Estimates from a network trained on simulations for real and hypothetical materials (not calculations)

At the ML-r²SCAN+rVV10 level, CoPt(100) with a CuRhO2(01-12) overlayer (remark: this method failed a lab check) shows a work of separation of 2.59 J/m².
According to ML-r²SCAN with HSE06 band edges, a film of HfGe on ZnSe(001) (remark: this method failed a lab check) has an electron barrier of 0.93 eV.
At the ML-r²SCAN+rVV10 level, Y6AsP2Te3 [C2/m] shows an estimated band gap of 0.00 eV.
At the ML-DFT-HSE06 level, Sr5Ga6O14 (strontium gallium oxide) [Cmc2_1] shows an estimated band gap of 4.67 eV.
According to ML-r²SCAN+rVV10 with HSE06 band edges, FeSe2(010) grown on KI(110) has a valence offset (film less substrate) of 1.80 eV.
According to ML-DFT-r2SCAN, a (10-1) slab of UO3 (uranium oxide) [C2/c] has a surface energy of 0.53 J/m2.
At the ML model of a dielectric-dependent hybrid+SOC level, the junction between YLuO3 and KTaO3 on Ba0.5Sr0.5Zr0.25Sn0.75O3(001) (remark: this method failed a lab check) shows an electron barrier from the first layer into the second of -2.92 eV.
At the ML model of a dielectric-dependent hybrid+SOC level, the junction between β-Ga0.75Al1.25O3 and β-Ga2O3 on β-Al0.25In0.25Ga1.5O3(−201) (remark: this method failed a lab check) shows a hole barrier from the first layer into the second of -0.24 eV.
According to ML-DFT-r2SCAN, a film of ErAu2 on Ga2AsSb(001) has an interface energy of 0.39 J/m².
At the ML-DFT-r2SCAN level, Na3YSc7Au [P3] shows a plasma frequency of 1.52 eV.
According to ML-DFT-HSE06, Cu2WS4 [P-42m] has an electronic permittivity of 5.34.
At the ML-DFT-r2SCAN level, Zn and Ni on each other's sites in Ni6Zn2B [Fm-3m] (charge: 0) shows an energy to exchange two nearby atoms of 0.80 eV.
According to ML-RPBE, the (10-2) surface of TeSeO4 [P21] has an adsorption energy of OH by RPBE of 1.86 eV.
According to ML-r²SCAN+rVV10, Li6La2PN8 [Pnma] has a shear modulus of 66 GPa.
According to ML-DFT-r2SCAN, a dilute Ag solute in Cr [Im-3m] has a heat of solution from its element of 1.91 eV.
At the ML-r²SCAN+rVV10 level, a (10-11) slab of RbCd4As3 (rubidium cadmium arsenide) [R-3m] shows a surface energy of 0.53 J/m2.